ML-GGA-PBEsol gives the (10-1) surface of Cu2GeO5 (Pm) an E_vac − EF of 6.83 eV.
ML-r²SCAN predicts that YIn2Co4Ni (No. 194) (remark: without LO-TO splitting) has a top zone-centre optical mode of 279 cm-1.
ML-r²SCAN predicts that Mg2CdSe3 (No. 9) has an average LTC at 300 K excluding isotope scattering, from r2SCAN Boltzmann transport calculations of 6.0 W/(m K).
ML-r2SCAN with HSE06's shift predicts that a-Si0.6B0.25Ca0.15O0.207N1.012 (remark: a learned potential made the glass; this method failed a lab check) has a predicted Tauc gap of 4.49 eV.